According to ML-r2SCAN with HSE06 band edges, Li substituting for Be (Li_Be) in ordered BeSn0.5Ge0.5As2 (No. 82) (growth conditions most conducive to defect formation) (remark: further charges may be stable) has a formation energy with the Fermi level at midgap of 0.44 eV.

According to ML-r2SCAN+rVV10, YSc2FeSe3O3 (No. 194) has a predicted electronic band gap of 0.17 eV.

At the ML-DFT-r2SCAN level, a dilute Ni solute in fcc Al shows a solution energy relative to the elemental solute of -0.92 eV.

At the ML-DFT-r2SCAN level, the (110) surface of holmium ruthenium germanide (Ho3Ru2Ge3) (No. 63) shows a workfunction of 3.15 eV.

According to ML-DFT-HSE06, strontium osmium oxide (Sr4Os3O10) (No. 64) has a predicted electronic band gap of 0.05 eV.

According to ML-r2SCAN+D4, Pt4TeSe4 (No. 164) has a predicted electronic band gap of 0.00 eV.

At the ML-r2SCAN+rVV10 level, the (101) surface of Cs3SbO (C2/m) shows an E_surf of 0.24 J/m².

According to ML-r2SCAN with HSE06 band edges, ErPt3 on AlN(0001) (remark: this method failed a lab check; 4f levels left out) has a barrier height Φ_Bn of 2.90 eV.

According to ML-DFT-r2SCAN, non-crystalline Ge25Si24Te51 (remark: a learned potential made the glass) has a total dielectric constant (electronic + ionic) of 17.4.

At the ML-r2SCAN+rVV10 on a learned potential's paths level, migration of the Cd vacancy in cobalt cadmium telluride (CoCd3Te4) (No. 215) (ion charge: 2, path: the easiest) shows an E_mig of 0.89 eV.

According to ML-r2SCAN with HSE06's shift, non-crystalline Ba0.58Zn0.42O (remark: a learned potential made the glass; this method failed a lab check) has a predicted band gap energy by the Tauc method of 3.31 eV.

At the ML-DFT-HSE06 level, TaH6C2O2Br3 (No. 2) shows a predicted electronic band gap of 3.70 eV.

According to ML-DFT-r2SCAN, La27Ir17Al (P1) has a heat of formation of -0.72 eV per atom.

At the ML-DFT-r2SCAN level, the (001) surface of Ca7MgCd8O16 (P1) shows an E_surf of 0.93 J/m².

At the ML-r2SCAN with HSE06 band edges level, ZrPt3 on AlN(0001) (remark: this method failed a lab check) shows a barrier height Φ_Bn of 3.12 eV.

At the ML-r2SCAN+rVV10 level, the (103) surface of Tb2AgMg intermetallic (No. 123) shows a workfunction of 3.45 eV.

According to ML-DFT-r2SCAN, the (021) Th3GeSi surface (No. 65) has a workfunction of 3.26 eV.

According to ML-r2SCAN+U, Cs2FeCl2F2 (No. 12) has a heat of formation of -2.38 eV per atom.

At the ML-DFT-r2SCAN level, the (111) surface of Mo2Rh3 intermetallic (No. 12) shows a workfunction of 4.44 eV.

At the ML-DFT-r2SCAN level, the (100) surface of strontium fluoride (Sr2F3) (No. 220) shows an E_surf of 0.33 J/m².

At the ML-r2SCAN+rVV10 level, CoAl(110) on SnO2-ended BaSnO3(001) (cubic perovskite structure) (remark: this method failed a lab check) shows an ideal work of separation (W_sep) of 2.07 J/m².

According to ML-DFT-HSE06, Ge3N4 (No. 176) has a heat of formation of -0.13 eV per atom.

At the ML-r2SCAN with hybrid band edges level, a-Y0.9Dy0.1O1.5/SiGe3 (remark: a learned potential made the glass; this method failed a lab check; 4f levels left out) shows an electron barrier height of 2.15 eV.

According to ML-DFT-r2SCAN, Ca3TbY2RhO9 (Cm) (at 300 K) has a κ_L (isotopically pure) of 3.21 W/(m·K).